RaSrN4 (space group C2), (22-1) surface / ML-DFT-r2SCAN / E_surf: 0.54 J/m^2
Cs6N5Br (space group C2/m) / ML-DFT-r2SCAN / plasma frequency ω_p: 0.97 eV
Pb2Dy2O7 (space group Fd-3m) / ML-r2SCANh / static k value: 19.9
Be(0001) on TaN(110) (rock salt structure) / ML-r2SCAN+rVV10 (remark: this method failed a lab check) / ideal work of separation: 3.49 J/m^2
In0.1875Al0.1875Ga0.625As–GaAs0.75Sb0.25 heterointerface grown on Ge(110) / ML-HSE06 with spin–orbit coupling (remark: this method failed a lab check) / barrier height for holes going from In0.1875Al0.1875Ga0.625As to GaAs0.75Sb0.25: -0.41 eV
La0.5Bi0.5ScO3–PbHf0.5Ti0.5O3 heterointerface grown on BaTiO3(001) / an ML model of a dielectric-dependent hybrid with spin–orbit coupling (remark: this method failed a lab check) / barrier height for holes going from La0.5Bi0.5ScO3 to PbHf0.5Ti0.5O3: -0.06 eV
SrZn3C4N8 (space group C2/c) / ML-r2SCAN+rVV10 (remark: without LO-TO splitting) / highest optical phonon frequency at Γ: 2217 cm-1
LiYIn2Ag2O6 (space group P63/mmc), (10-10) surface / ML-BEEF-vdW, on RPBE's structures / adsorption energy ΔE_S calculated with the BEEF-vdW functional: 0.53 eV